Estimated by a model fitted to DFT

ferroelectric orthorhombic HfO2, nearest-neighbour pair of C substituting for Hf and the Te-on-O substitution by ML-estimated HSE06 (remark: shallow levels aren't counted) -> +2/0 ionization level above the VBM 2.16 eV
α-quartz SiO2 (space group P3221), Nb on the Si sublattice paired with one Hf atom in place of a host Si atom at nearest-neighbour distance by ML-estimated HSE06 (remark: shallow levels aren't counted) -> ε(+1/0) above the valence band maximum 4.46 eV
BN (space group F-43m), In on B's site next to interstitial Ni by surrogate HSE06 (remark: shallow levels aren't counted) -> +1/0 level, VBM-referenced 3.1 eV
monoclinic ZrO2, Sb on Zr's site next to a vacancy of Zr by ML-predicted HSE06 (remark: shallow levels aren't counted) -> thermodynamic 0/-3 level above the valence band 1.81 eV
4H-SiC, single Li interstitial in the first coordination shell of the Sc_Si substitutional defect by ML-HSE06 (remark: shallow levels aren't counted) -> +1/0 level, VBM-referenced 0.12 eV
2H-MoS2, Ga_Mo-O_S complex by surrogate HSE06 (remark: shallow levels aren't counted) -> energy of the 0/-1 transition above the valence band top 0.18 eV
α-Al2O3, Ti-on-Al substitution and the Ga-on-O substitution on neighbouring sites by ML-estimated HSE06 (remark: shallow levels aren't counted) -> transition level above valence band (-1/-2) 6.36 eV
zinc-blende GaAs, Te on As's site next to interstitial Ga by ML-estimated HSE06 (remark: shallow levels aren't counted) -> transition level for +2/0 relative to the VBM 1.25 eV
bulk 2H-WSe2, Re_W-K_i complex by ML-estimated HSE06 (remark: shallow levels aren't counted) -> (+2/+1) level measured from the valence band maximum 0.72 eV
Hf0.5Zr0.5O2 in hafnia's polar orthorhombic form, with Hf and Zr in alternate (001) planes, first-neighbour pair formed by La substituting for Zr and the Ge_Zr substitutional defect by estimated HSE06 (remark: shallow levels aren't counted) -> E(+1/0) − E_VBM 0.59 eV